* La4O4Se2Te [Amm2], at 300 K: ML-r2SCAN ω at 90% κph accumulation 215 cm-1
* Sc30Te14As7CS8 [P2/m]: ML-r2SCAN ε″(633 nm) 7.2
* ThIr2Ge2 [P4/nmm]: ML-r2SCAN universal elastic anisotropy index 0.079
* Ni4Mn5Au [P4/mmm]: ML-r2SCAN 650 nm reflectance 51.0 %
* Sr8FeNiIr2 [Cmmm]: ML-r2SCAN interband imaginary permittivity ε″ at 3 eV 6.58
* SrYAl2In5Cu2O3 [P4/mmm]: ML-r2SCAN universal elastic anisotropy index 0.71
* Rb2LiScBr6 [Fm-3m]: ML-r2SCAN+rVV10 shifted to the HSE06 gap real refractive index (589 nm) 1.88
* LiK2ZnAlS4 [C222]: ML-HSE06 predicted E_gap with SO coupling 4.21 eV
* Hg6SeS5 [C2/m], (201) face, from the bulk band edges: ML-HSE06 electron affinity (EA) 5.15 eV
* La2NiAgC [P4/mmm]: ML-r2SCAN absorptive part ε2 of the interband dielectric function averaged from 800 to 2500 nm 22.7
* Rb2NaAl3Hg6S12 [I222]: ML-r2SCAN+rVV10 shifted to the HSE06 gap maximum theoretical PV efficiency for a 0.5-micrometer-thick absorber (direct absorption only) 4.8 %
* amorphous Y85Ba15 at 2.726 g/cm³: ML-r2SCAN+rVV10 (remark: a learned potential made the glass; the potential biases the coordination) mean coordination 8.8
* Nb2Cr6C6NO3 [R-3m]: ML-r2SCAN maximum spin moment within an atomic sphere 1.93 Bohr magnetons
* K4Mn3Cl10 [I4/mmm]: ML-r2SCAN+U+rVV10 shifted to the HSE06 gap photon energy hν at the 10 per micron onset of direct absorption 5.94 eV
* Ta4MoBi4 [I4/m]: ML-r2SCAN ρλ 24.8 ×10⁻¹⁶ Ω m²
* ReSi23O48 [P1]: ML-r2SCAN shifted to the HSE06 gap real refractive index (589 nm) 1.58
* SrAs2Sn2 [Cmcm]: ML-r2SCAN 633 nm reflectance 47.1 %
* Mg3NpIr2Au6Cl3F27 [P-1]: ML-r2SCAN shifted to the HSE06 gap real refractive index (589 nm) 1.79
* Rb4Tb3YPb3O12 [R-3m]: ML-r2SCAN shifted to the HSE06 gap Δn(589 nm) 0.074
* Sc3CoGe2 [Pnma]: ML-r2SCAN spontaneous magnetization 0.013 T
* YSc2Au3 [Imm2]: ML-r2SCAN elastic modulus c12 77 GPa
* Sc3Be3Cd7Cu3Te12S4 [P-1], at 300 K: ML-r2SCAN+rVV10 percentage contribution of four-phonon processes to the scattering of heat-carrying phonons 15.9
* zinc metatitanate [R3c], at 300 K: ML-r2SCAN percentage contribution of tunneling to thermal conductivity 10.9
* YMo4IrPt5Rh5 [P-4m2]: ML-r2SCAN K/G 2.10
* GaSi2Bi [I-42d]: ML-r2SCAN+rVV10 T_vis of a 10 nm film 25.6 %
* Cs2LiAsO4 [Cmc2_1], at 300 K: ML-r2SCAN CV/V 1.74 MJ/(m³ K)
* YInSi2 [Cmcm]: ML-r2SCAN interband imaginary permittivity ε″ at 1 eV 38.3
* C12H8GeCuN8O4 [C2/c]: ML-r2SCAN+rVV10 spacing of the two lowest conduction bands in the spin channel of the CBM 0.01 eV
* CuZn2GaTe4 [I-42m], at 300 K: ML-r2SCAN+rVV10 phonon thermal conductivity (κph) 12.7 W/m·K
* Sm11Co4In9 [Cmmm]: ML-r2SCAN cell volume per atom 24.9 Å3/atom
* CaLaAgTe3 [P21/m]: ML-r2SCAN+rVV10 cell volume per atom 31.4 Å3/atom
* Ti2MnC [P6_3/mmc]: ML-r2SCAN elastic modulus c12 73 GPa